Surrogate-model predictions

We ran ML-predicted r²SCAN+rVV10 on the NbIr (100)/HfMo2 (100) interface and found that its work of separation per unit area is 5.63 J/m². We ran ML-predicted r²SCAN+rVV10 on the TiSi (001)/FePd (001) interface and found that its work of separation per unit area is 3.88 J/m². We ran ML-predicted r²SCAN+rVV10 on the MgO (100)/Li2CeP2 (0001) interface and found that its work of separation per unit area is 0.53 J/m². When the Ir2Si (010)/HfSi2 (010) interface is calculated with ML-predicted r²SCAN+rVV10, the work of separation per unit area is 4.76 J/m². We ran ML-predicted r²SCAN+rVV10 on the BaHI (001)/KBr (110) interface and found that its work of separation per unit area is 0.17 J/m². When the Nb3Sn (111)/YOF (0001) interface is calculated with ML-predicted r²SCAN+rVV10 (remark: this method failed a lab check: work of separation), the work of separation per unit area is 0.84 J/m². When the SmRh (110)/Ti2Se (100) interface is calculated with ML-predicted r²SCAN+rVV10, the work of separation per unit area is 2.88 J/m². We ran ML-predicted r²SCAN+rVV10 on the Cu2WS4 (001)/SrMg2As2 (0001) interface and found that its work of separation per unit area is 0.45 J/m². When the SrBi2O4 (100)/CuAlTe2 (110) interface is calculated with ML-predicted r²SCAN+rVV10, the work of separation per unit area is 0.88 J/m². We ran ML-predicted r²SCAN+rVV10 on P-3m1 SrMg2N2(0001) on P63mc CdSe(10-10) and found that its work of separation per unit area is 0.73 J/m². When the Nb5Si3 (110)/YZn (111) interface is calculated with ML-predicted r²SCAN+rVV10, the work of separation per unit area is 3.16 J/m². When Im-3m Mo(110) on P63/mmc Ti(10-10) is calculated with ML-predicted r²SCAN+rVV10, the work of separation per unit area is 5.48 J/m². We ran ML-predicted r²SCAN+rVV10 on the PdGe (101)/cubic CuI (111)A interface (remark: this method failed a lab check: work of separation) and found that its work of separation per unit area is 0.85 J/m². We ran ML-predicted r²SCAN+rVV10 on R-3m RbTbSe2(10-14) on P4mm BaTiO3(210) and found that its work of separation per unit area is 1.21 J/m². When the CaZnF4 (001)/NaF (100) interface is calculated with ML-predicted r²SCAN+rVV10, the work of separation per unit area is 0.62 J/m². We ran ML-predicted r²SCAN+rVV10 on Pnma NiGe(011) on P-62m Pd2Si(10-10) and found that its work of separation per unit area is 2.65 J/m². We ran ML-predicted r²SCAN+rVV10 on the Al (001)/ruthenium diboride-type OsB2 (110) interface (remark: this method has passed no lab check, and failed one on pairs that react) and found that its interface separation energy is 2.81 J/m². We ran ML-predicted r²SCAN+rVV10 on the W2C (010)/ZnSb (100) interface (remark: this method failed a lab check: work of separation) and found that its work of separation per unit area is 2.37 J/m². We ran ML-predicted r²SCAN+rVV10 on the Ru (10-10)/YSi (111) interface and found that its work of separation per unit area is 3.83 J/m². We ran ML-predicted r²SCAN+rVV10 on the CaPtF6 (01-12)/TiS2 (0001) interface and found that its work of separation per unit area is 0.2 J/m². We ran ML-predicted r²SCAN+rVV10 on the TiSi2 (001) (Fddd)/RbHoSe2 (10-14) interface (remark: this method failed a lab check: work of separation) and found that its work of separation per unit area is 0.85 J/m². We ran ML-predicted r²SCAN+rVV10 on Os(0001) on BaWO4(101) (scheelite structure) (remark: this method failed a lab check: a work of adhesion's change between two substrates) and found that its interface separation energy is 0.64 J/m². We ran ML-predicted r²SCAN+rVV10 on the Ni3Sn4 (100)/ZrGe2 (010) interface and found that its work of separation per unit area is 2.9 J/m². When the RbCaF3 (100)/GaSb (100) interface is calculated with ML-predicted r²SCAN+rVV10, the work of separation per unit area is 0.58 J/m².